However they are worded, all statements below give machine-learned estimates of the named method's results, not calculations or measurements. Some random noise has been added.

For the relaxed work of separation for the W(110)/FeSi-type RhSi(001) interface after the addition of C at a dose of 5.7e14 cm^-2 (remark: not checked against measurements), the estimated r2SCAN value is 2.4 J/m2.
With exchange and correlation described by estimated r2SCAN+rVV10, the relaxed work of separation (cost per unit area of detaching the film, with the impurity on the more favourable face) for the Ni(001)-on-SrO-ended SrTiO3(001) (cubic perovskite structure) interface carrying N impurities at 4.0e14 cm⁻² (remark: this method failed a lab check: a work of adhesion's change between two substrates) is 1.12 J/m2.
We consider Au(111) on B-ended CuAl2-type W2B(001) with Al impurities at 9.7e14 cm⁻² trapped beneath the film (remark: this method has passed no lab check, and failed one on pairs that react), for which the estimated r2SCAN+rVV10 work of separation after relaxation is 3.1 J/m2.
What does estimated r2SCAN give for the relaxed separation work of Be(0001) on Mo-ended rhombohedral MoB2-type MoB2(0001) with 11.2 C atoms per square nanometre where the two meet (remark: not checked against measurements)? 4.0 J/m2.
As for Rh(111) on δ-MoN-type MoN(10-11) with C impurities at 6.2e14 cm⁻² between them (remark: not checked against measurements), the relaxed interfacial work of separation with estimated r2SCAN comes out at 2.63 J/m².
At the estimated r2SCAN+rVV10 level, the relaxed work of adhesion for Cu(111) on B-ended CuAl2-type Mo2B(001) with 9.8 atoms/nm² of H trapped beneath the film (remark: this method has passed no lab check, and failed one on pairs that react) is 2.1 J/m².
For the Ir(111)/rutile-type RuO2(101) stack with 3.1e14 H atoms per square centimetre between the layers (remark: not checked against measurements), the estimated r2SCAN relaxed separation work (lower of the values for leaving the impurity on the film or on the substrate) is 1.69 J/m2.
We consider Fe(110)/Ni2Si(210) (Co2Si structure) with a sheet density of 4.8e14 B atoms per cm² between film and substrate (remark: this method has passed no lab check, and failed one on pairs that react), for which the estimated r2SCAN+rVV10 work of separation (relaxed separated slabs minus the joined interface, per unit area, with the impurity on its preferred side) is about 4.3 J/m2.
At the estimated r2SCAN level, the relaxed separation work (lower of the values for leaving the impurity on the film or on the substrate) for the NiAl(110)/WB(110) (α-MoB structure) interface after the addition of O at 10.7 atoms per nm² (remark: not checked against measurements) is about 0.1 J/m².
In this work, the relaxed interfacial work of separation for Ag(001) deposited over Si at an areal density of 7.9 nm^-2 on polar orthorhombic hafnia-type HfO2(210) (remark: not checked against measurements) at the estimated r2SCAN level is 0.6 J/m².
